# Machine-learning estimates for possibly hypothetical materials

* Ac2HgIn (Immm): ML-DFT (r2SCAN) elastic shear modulus 18.6 GPa
* gallium-selenium glass (13 at.% Ga and 87 at.% Se): an ML model of a learned potential density 4.24 g/cm3
* cobalt-zirconium-hafnium glass (75 at.% Co, 14 at.% Zr and 11 at.% Hf): ML-DFT (r2SCAN) (remark: a learned potential made the glass) energy of formation -0.06 eV per atom
* Zr23Sc8Si5.5O52.7N10.8 glass: ML-r²SCAN+rVV10 (remark: a learned potential made the glass) energy of formation -3.22 eV per atom